| compound | symmetry | method | remark | result |
|---|---|---|---|---|
| Ir2GaB2 | I4/mmm | ML-r2SCAN | - | formation energy -0.23 eV per atom |
| Ga2ZnGeN4 | I-4, #82 | ML-r2SCAN | - | predicted band gap 2.06 eV |
| β-AlIn0.25Ga0.75O3/β-AlIn0.5Ga0.5O3 on β-Al2O3(010) | - | an ML model of a dielectric-dependent hybrid + spin-orbit coupling | this method failed a lab check | valence-band edge of β-AlIn0.25Ga0.75O3 above that of β-AlIn0.5Ga0.5O3 -0.09 eV |
| Ba2TiSi2O8(100)/NiTiO3(0001) heterojunction | - | ML-r2SCAN+rVV10 with HSE06 band edges | - | valence-band edge of Ba2TiSi2O8 above that of NiTiO3 -1.38 eV |